Values estimated by a neural network (not simulated directly):

With ML-r²SCAN+rVV10 with HSE06 band edges, we obtain for gold(111) on a strontium fluoride (111) substrate an electron barrier height of 4.5 eV.

Calculations on titanium aluminide (101) on an aluminum phosphate (10−12) substrate with ML-r²SCAN+rVV10 with HSE06 band edges yield an electron barrier height of 2.6 eV.

Calculations on gallium(010) on a tin monoxide (001) substrate with ML-r²SCAN+rVV10 with HSE06 band edges yield an electron barrier height of -0.2 eV.

Calculations on Au(111) on WO3(−101) (monoclinic tungsten trioxide structure) with ML-r²SCAN+rVV10 with HSE06 band edges yield an electron barrier height of 0.1 eV.

With ML-r²SCAN+rVV10 with HSE06 band edges, we obtain for CuZn(110) on a rutile-structured germanium dioxide (100) substrate an electron barrier height of -0.2 eV.

With ML-r²SCAN+rVV10 with HSE06 band edges, we obtain for Pt3Sn(111) on SrMoO4(112) (scheelite structure) an electron barrier height of 1.6 eV.

Calculations on lanthanum(001) on a lithium chloride (001) substrate with ML-r²SCAN+rVV10 with HSE06 band edges yield an electron barrier height of 2.3 eV.

With ML-r²SCAN+rVV10 with HSE06 band edges, we obtain for beryllium(0001) on a lithium aluminate (100) substrate an electron barrier height of 3.3 eV.

With ML-r²SCAN+rVV10 with HSE06 band edges, we obtain for Pt(001) on MgO(110) (rock salt structure) an electron barrier height of 3.6 eV.

Calculations on Pd(111) on ZnAl2O4(001) (spinel structure) with ML-r²SCAN+rVV10 with HSE06 band edges yield an electron barrier height of 3.2 eV.

Calculations on tin(100) on a gallium phosphate (01−12) substrate with ML-r²SCAN+rVV10 with HSE06 band edges yield an electron barrier height of 2.4 eV.

With ML-r²SCAN+rVV10 with HSE06 band edges, we obtain for yttrium(0001) on an Al-ended lithium aluminate (101) substrate an electron barrier height of 2.0 eV.

With ML-r²SCAN+rVV10 with HSE06 band edges, we obtain for NiAl(110) on MgWO4(010) (wolframite structure) an electron barrier height of 0.6 eV.

With ML-r²SCAN+rVV10 with HSE06 band edges, we obtain for Ir(001) on LaAlO3(10−14) (rhombohedral perovskite structure) an electron barrier height of 2.2 eV.

With ML-r²SCAN+rVV10 with HSE06 band edges, we obtain for ruthenium aluminide (110) on a tungsten trioxide (010) substrate an electron barrier height of -0.1 eV.

Calculations on Pt3Sn(111) on a lanthanum scandate (100) substrate with ML-r²SCAN+rVV10 with HSE06 band edges yield an electron barrier height of 3.0 eV.

Calculations on lead(111) on a sodium tantalate (120) substrate with ML-r²SCAN+rVV10 with HSE06 band edges yield an electron barrier height of -0.1 eV.

With ML-r²SCAN+rVV10 with HSE06 band edges, we obtain for La(111) on LiNbO3(11−20) (lithium niobate structure) an electron barrier height of 0.6 eV.

Calculations on sodium(110) on a gallium nitride (11−20) substrate with ML-r²SCAN+rVV10 with HSE06 band edges yield an electron barrier height of 0.9 eV.

Calculations on gold(111) on a beryllium oxide (10−10) substrate with ML-r²SCAN+rVV10 with HSE06 band edges yield an electron barrier height of 5.9 eV.

With ML-r²SCAN+rVV10 with HSE06 band edges, we obtain for magnesium(0001) on a Sr-ended strontium zirconate (010) substrate an electron barrier height of 1.1 eV.

With ML-r²SCAN+rVV10 with HSE06 band edges, we obtain for lithium(110) on a tantalum pentoxide (111) substrate an electron barrier height of 0.4 eV.

Calculations on tin(100) on an aluminum fluoride (11−20) substrate with ML-r²SCAN+rVV10 with HSE06 band edges yield an electron barrier height of 1.4 eV.

With ML-r²SCAN+rVV10 with HSE06 band edges, we obtain for CuZn(110) on a tin dioxide (100) substrate an electron barrier height of -0.4 eV.